Machine-learning estimates, not calculations

Crystal, Space group, Case, Theory, Remark, Result
α-Al2O3, "R-3c, #167", complex formed by Te substituting for O and a F interstitial (Te_O–F_i), estimated HSE06, shallow levels aren't counted, charge-state transition level (4+/3+) under the CBM 7.93 eV
zincite (ZnO), -, complex formed by Cl substituting for O and Mn substituting for Zn (ClO–MnZn), ML-predicted HSE06, -, E_bind for Cl_O⁺ + Mn_Zn⁰ -> (Cl_O-Mn_Zn)⁺ (positive = bound) 0.15 eV
monoclinic ZrO2, "P2_1/c, #14", complex formed by P substituting for O and a missing Zr atom (PO–VZr), ML-predicted HSE06, -, E_bind for Fermi level at the host's own trapped hole's level (positive = bound) 4.49 eV
bixbyite Y2O3, -, complex formed by As substituting for O and Si substituting for Y (AsO–SiY), estimated HSE06, -, E_bind for neutral pair from neutral constituents (positive = bound) 4.07 eV